Machine-learning estimates, not calculations

{"compound": "GaAs", "system": "pair made of a Br-on-As substitution and a Na-on-Ga substitution", "method": "estimated DFT-HSE06", "pair binding energy for EF = Ev + Eg/2 (positive means attraction) [eV]": 1.82}
{"compound": "HfO2", "space_group": "Pca21", "system": "Ta on Hf's site next to interstitial K", "method": "ML-DFT-HSE06", "remark": "shallow levels aren't counted", "charge-state transition level (2-/0) referenced to the VBM [eV]": 5.01}
{"compound": "wurtzite gallium mononitride", "system": "vacancy-mediated phosphorus diffusion on the gallium sublattice, q = -1", "method": "ML-DFT-HSE06", "migration barrier [eV]": 3.6}
{"compound": "bixbyite diindium trioxide", "space_group": "Ia-3", "system": "molybdenum–aluminum complex (Mo_In–Al_In)", "method": "estimated DFT-HSE06", "pair binding energy for Al_In⁰ + Mo_In²⁺ -> (Al_In–Mo_In)²⁺ (positive means attraction) [eV]": 0.13}
{"compound": "monoclinic ZrO2", "space_group": "P21/c", "system": "Ba on Zr's site next to Si on Zr's site", "method": "surrogate DFT-HSE06", "remark": "shallow levels aren't counted", "charge-state transition level (0/1+) referenced to the VBM [eV]": 0.6}
{"compound": "MgO", "space_group": "Fm-3m", "system": "Pt migration by the interstitial mechanism, rock-salt, charge +2", "method": "estimated DFT-r2SCAN", "migration barrier [eV]": 1.24}
{"compound": "beta-trisilicon tetranitride", "system": "titanium–scandium complex (Ti_Si–Sc_Si)", "method": "ML-predicted DFT-HSE06", "remark": "shallow levels aren't counted", "charge-state transition level (0/1+) referenced to the VBM [eV]": 0.16}
{"compound": "2H-tungsten(IV) selenide", "system": "nickel–scandium complex (Ni_i–Sc_W)", "method": "ML-DFT-HSE06", "pair binding energy for Sc_W⁰ + Ni_i¹⁺ -> (Sc_W–Ni_i)¹⁺ (positive means attraction) [eV]": 0.72}